Learned estimates of DFT results (not calculations):

Rh2Cu2Au5 [P-1]; ML-DFT-r2SCAN; interband contribution to ε_2 at 1.5 eV: 30.5
Ti5Fe2Ge2 [Cmce]; ML-DFT-r2SCAN; interband contribution to ε_2 at 1 eV: 38.8
Cs5S3 [I4/m]; ML-r2SCAN+rVV10; band-gap shift per unit pressure: 28 meV/GPa
Nb3N5 [Cmcm]; ML-DFT-r2SCAN; mean polar LO phonon energy: 83.9 meV
NaInO2 [P6_3/mmc]; ML-DFT-r2SCAN; calculated density: 5.67 g/cm³
SrMnCr7CuGe3 [P-4m2]; ML-DFT-r2SCAN; transverse contraction ratio: 0.200
RbKTl2Te2 [P-3m1]; ML-r2SCAN shifted to the HSE06 gap + spin-orbit coupling; n(E ⊥ c) at 589 nm: 4.07
FeZr2NiIr2Ga3 [Pm]; ML-DFT-r2SCAN; ρλ product along the least favorable axis: 49.1 ×10⁻¹⁶ Ω m²
Sm2Th2Ge4Pt3C [Amm2]; ML-DFT-r2SCAN; interband contribution to ε_2 at 5 eV: 9.1
Li2NiNp3O12 [C2/m]; ML-r2SCAN shifted to the HSE06 gap; real part of the complex refractive index at 589 nm: 2.32
Pt5Hf4GeS20 [C222_1]; ML-r2SCAN+rVV10 and r2SCAN; largest effective transverse piezoelectric coefficient of a clamped film: 0.099 C/m2
CaMg4ZnNi [Immm]; ML-DFT-r2SCAN; hyperbolic spectral bandwidth Δ(ħω): 0.000 eV
Ta2Cr3(PO4)6 [P1]; ML-r2SCAN+U; elastic stiffness constant C12: 49 GPa
LaAl5Te8 [P-42m], calculated at 300 K; ML-r2SCAN+rVV10; lattice thermal conductivity κ_L for 100 nm grains: 1.54 W/(m·K)
orthorhombic BaPbO3(110) grown on ferroelectric orthorhombic ZrO2(100); ML-r2SCAN+rVV10; interfacial dipole energy: -1.47 eV
Ca3InGaSi2 [P4_2/mnm]; ML-DFT-r2SCAN; elastic stiffness constant C11: 100 GPa